Mn<sub>5</sub>Si<sub>2</sub>O<sub>10</sub> (P2<sub>1</sub>/c), Mn self-interstitial (Mn<sub>i</sub>), at the allowed chemical potentials that minimize its formation energy by ML-r2SCAN with HSE06 band edges (remark: further charges may be stable) → defect formation enthalpy with the Fermi energy at midgap 1.68 eV
ZnSnAsP (P-4m2), Sn-site Nb (Nb<sub>Sn</sub>), at the allowed chemical potentials that minimize its formation energy by ML-r2SCAN+rVV10 with HSE06 band edges (remark: further charges may be stable) → defect formation enthalpy with the Fermi energy at midgap 2.26 eV
RbNdMo<sub>2</sub>O<sub>8</sub> (Pbcn), Nd-site Ca (Ca<sub>Nd</sub>), at the allowed chemical potentials that minimize its formation energy by ML-r2SCAN with HSE06 band edges (remark: further charges may be stable) → defect formation enthalpy with the Fermi energy at midgap 0.59 eV
ordered Cd<sub>0.75</sub>Zn<sub>0.25</sub>Te (I-42m), Te-site Mn (Mn<sub>Te</sub>) by an ML model of the study of a defect (r2SCAN+rVV10, against HSE06's band edges) (remark: further charges may be stable) → mid-gap defect formation energy in the most favourable chemical-potential limit 2.15 eV
ordered Cd<sub>0.25</sub>Hg<sub>0.25</sub>Zn<sub>0.5</sub>S (I-42m), Zn-on-Cd antisite (Zn<sub>Cd</sub>), at the allowed chemical potentials that minimize its formation energy by ML-r2SCAN with HSE06 band edges (remark: further charges may be stable) → defect formation enthalpy with the Fermi energy at midgap -0.04 eV
CaZn<sub>3</sub>Te<sub>4</sub> (P-4m2), Te-on-Ca antisite (Te<sub>Ca</sub>), at the allowed chemical potentials that minimize its formation energy by ML-r2SCAN+rVV10 with HSE06 band edges (remark: further charges may be stable) → defect formation enthalpy with the Fermi energy at midgap 0.81 eV
Pt<sub>2</sub>TiS<sub>6</sub> (C2/m), S-site N (N<sub>S</sub>), at the allowed chemical potentials that minimize its formation energy by ML-r2SCAN+rVV10 with HSE06 band edges (remark: further charges may be stable) → defect formation enthalpy with the Fermi energy at midgap 2.96 eV
Ba<sub>2</sub>TeF<sub>2</sub> (I4/mmm), F vacancy (V<sub>F</sub>), at the allowed chemical potentials that minimize its formation energy by ML-r2SCAN with HSE06 band edges (remark: further charges may be stable) → defect formation enthalpy with the Fermi energy at midgap 0.24 eV